Rough figures, taken from calculations and perturbed at random

When Cu_i migration in rhombohedral LaAlO3 in R-3c (doubly positive, unpaired electrons: 1) is calculated with approximate HSE06 hybrid DFT, the migration barrier for 3D diffusion is 2.06 eV.
When W migration by the interstitial mechanism in GaN in P63mc (wurtzite, charge +2, unpaired electrons: 2) is calculated with approximate r2SCAN meta-GGA, the migration barrier within the (0 0 1) plane is 1.21 eV.
We ran approximate r2SCAN meta-GGA on Zn_i migration in tetragonal SrTiO3 in I4/mcm (doubly positive) and found that its migration barrier for 3D diffusion is 0.59 eV.
We ran approximate HSE06 hybrid DFT on vacancy-assisted diffusion of substitutional Al on Ga sites in β-Ga2O3 in C2/m (triply negative) (remark: r2SCAN's barrier changed by -0.31 eV from the smaller supercell to the larger, so it may not be converged in the cell's size) and found that its ΔEm ([0 1 0] direction) is 2.66 eV.
When P_i migration in α-quartz GeO2 in P3121 (singly negative) is calculated with approximate HSE06 hybrid DFT (remark: In r2SCAN a form with the displaced host atom further from the guest, or the host further rearranged, lies up to 0.3 eV below the lowest compact form), the migration barrier for 3D diffusion is 1.86 eV.
We ran approximate HSE06 hybrid DFT on Hf_i migration in β-Si3N4 in P63/m (doubly positive, unpaired electrons: 2) and found that its ΔEm ([0 0 1] direction) is 0.41 eV.
When P migration by the vacancy mechanism in Ge in Fd-3m (diamond-cubic, on Ge's site, paired with a vacancy of Ge, charge -2, unpaired electrons: 1) is calculated with approximate r2SCAN meta-GGA (remark: At the lowest form or the saddle a carrier is only weakly bound, and spreads over much of the supercell), the migration barrier for 3D diffusion is 1.56 eV.
When Al migration by the vacancy mechanism in BN in F-43m (zinc-blende, on B's site, paired with a vacancy of B, charge -3) is calculated with approximate r2SCAN meta-GGA, the migration barrier for 3D diffusion is 3.52 eV.
When Mg_i migration in fluorite-type CaF2 in Fm-3m (doubly positive) is calculated with approximate HSE06 hybrid DFT, the migration barrier for 3D diffusion is 2.08 eV.
We ran approximate r2SCAN meta-GGA on Ge_i migration in hexagonal La2O3 in P-3m1 (net charge 0) (remark: The lowest form's or the saddle's largest moves, in the smaller cell and then in HSE06, add up to over 0.8 Å, so HSE06's value is less sure) and found that its migration barrier within the (0 0 1) plane is 1.06 eV.
When vacancy-assisted diffusion of substitutional Ga on Ti sites in rock-salt TiC in Fm-3m is calculated with approximate r2SCAN meta-GGA (remark: The search reached its limit of time before it had tried every likely hop, so a lower path is likelier than usual; In r2SCAN the search met a form with two or more host atoms on other elements' sites, 3.9 eV under the path's top; The C atoms round a vacancy of Ti can bond to each other in many ways, of which a search meets only some), the migration barrier for 3D diffusion is 7.21 eV.
When vacancy-assisted diffusion of substitutional Ga on Sn sites in rutile SnO2 in P42/mnm (net charge -5) is calculated with approximate HSE06 hybrid DFT (remark: r2SCAN's barrier changed by -0.32 eV from the smaller supercell to the larger, so it may not be converged in the cell's size; The guest and the vacancy have formal charges of one sign, so they may repel, and be kept together only by the definition), the ΔEm ([0 0 1] direction) is 2.21 eV.